## Yb3Ge5 on GaAs(110)
ML-r²SCAN with HSE06 band edges results
remark: this method failed a lab check
electron barrier: 0.50 eV

## Ag2PO3F (silver monofluorophosphate) (space group C2/c), substitutional rhodium on the silver site, in the growth that favours it most
ML-r²SCAN with HSE06 band edges results
remark: further charges may be stable
formation energy with Fermi level in mid gap: 2.33 eV

## non-crystalline Te48Ge28Sb24
an ML model of a learned potential results
density: 5.77 g/cm³

## BaAcCoO4 (space group I4mm)
ML-r²SCAN+U results
electron effective mass: 0.60 electron masses

## Ag6Na3S12Sb3Se6Y4 (space group P-1), hydrogen interstitial defect
an ML model of the study of a defect (r²SCAN+rVV10, against HSE06's band edges) results
remark: further charges may be stable
defect's formation energy in mid-gap, under the growth that favours it: 1.16 eV

## AsBeK (space group P63/mmc), at 300 K
ML-DFT (r2SCAN) results
isotopically pure lattice thermal conductivity: 12.2 W/(m K)

## non-crystalline B2O3-GeO2-BaO (37 mol% B2O3 and 17.8 mol% BaO, balance GeO2)
ML-r²SCAN+rVV10 results
remark: a learned potential made the glass
Young's modulus: 41.2 GPa

## PbCr2Se4 homobilayer
ML-r²SCAN+rVV10 results
remark: this method failed a lab check
work of separation: 0.404 J/m²

## Ibam Ba2ZnSb2(110) on P21/m HfS3(001)
ML-r²SCAN+rVV10 with HSE06 band edges results
valence offset (film less substrate): 1.67 eV

## Ga2MgNi9 (space group P4/mmm)
ML-DFT (r2SCAN) results
plasma frequency: 4.04 eV

## Al6As9Bi4Ga5Ge6 (space group Cc), antisite arsenic on the aluminum sublattice, in the growth that favours it most
ML-r²SCAN+rVV10 with HSE06 band edges results
remark: further charges may be stable
formation energy with Fermi level in mid gap: 2.09 eV

## W(110) on Ni2Si(210) (Co2Si structure)
ML-r²SCAN+rVV10 results
remark: this method failed a lab check
work of separation: 4.84 J/m²